Machine-learning estimates, not calculations

Pb (001) on top of sinoite-structured Si2N2O (010) was studied in surrogate r2SCAN+rVV10 (remark: this method failed its lab check), where its work of separation equals 0.8 J/m^2. Ru2B3 (10-12) [P63/mmc] grown on IrSi (011) [Pnma] was studied in surrogate r2SCAN+rVV10, where its work of separation equals 3.6 J/m^2. Within surrogate r2SCAN+rVV10, Ni (111) on top of rock salt-structured ZrC (110) (remark: this method has passed no lab check, and failed one on pairs that react) is found to have a work of separation of 4.4 J/m^2. TiN (001) on top of Sc-terminated aluminium diboride-structured ScB2 (0001) was studied in surrogate r2SCAN+rVV10 (remark: this method has passed no lab check, and failed one on pairs that react), where its work of separation equals 2 J/m^2.